Task: estimate the ML-PBEsol result for Hf₅Cr₃N₈ (space group R-3m, rhombohedral).
Answer: shear elastic modulus 160 GPa

Task: estimate the ML-r2SCAN result for Ba2Ga2SnP (space group Cmc21).
Answer: shear elastic modulus 24 GPa

Q: What does ML-r2SCAN give for La₂RuAuC (space group Pm, monoclinic)?
A: The shear elastic modulus is 29 GPa.

Q: What does ML-r2SCAN give for SrCu₂Zn₅ (space group P-6, hexagonal)?
A: The shear elastic modulus is 24 GPa.

Q: What does ML-r2SCAN give for YCa3BiZn2Ge3O14 (space group P21)?
A: The shear elastic modulus is 42 GPa.

Q: What does ML-r2SCAN+U give for YFe₁₅InSi₁₅O₄₈ (space group P1, triclinic)?
A: The shear elastic modulus is 41 GPa.

Task: estimate the ML-r2SCAN result for LaPt4Al (space group Cmmm).
Answer: shear elastic modulus 68 GPa

Q: What does ML-r2SCAN give for Ti₃Mn₃FeWC₅ (space group Cmmm, orthorhombic)?
A: The shear elastic modulus is 138 GPa.